| crystal | symmetry | functional | remark | result |
|---|---|---|---|---|
| amorphous Al$_{20.5}$Li$_{17.8}$Si$_{7.3}$O$_{54.3}$ | - | ML-r²SCAN+rVV10 | a learned potential made the glass | Young's modulus E 98 GPa |
| PbCuOSe | P4/nmm | ML-r2SCAN | - | bulk modulus K 45 GPa |